Cs₂K₂Ge₄Sb₃P₃ (space group P6₃/mmc) by ML-r²SCAN+rVV10 → estimated band-gap energy 1.1 eV
PdSn₇Si₁₆O₄₈ (space group P1) by ML-r²SCANh → estimated band-gap energy 2.5 eV
Y5Cu4In (space group P4/mmm) by ML-r2SCAN → estimated band-gap energy 0.0 eV
HfMn₅B₂ (space group Immm) by ML-r2SCAN → estimated band-gap energy 0.0 eV
K₄V(CS)₆ (space group P2₁2₁2₁) by ML-r2SCAN → estimated band-gap energy 1.4 eV
HfCuAgZn (space group F-43m) by ML-r2SCAN → estimated band-gap energy 0.0 eV
Ba₆TcF₁₂ (space group R-3) by ML-r2SCAN → estimated band-gap energy 0.7 eV
(NO₂)Zr₂(NbO₄)F₆ (space group R3m) by ML-r2SCAN → estimated band-gap energy 3.4 eV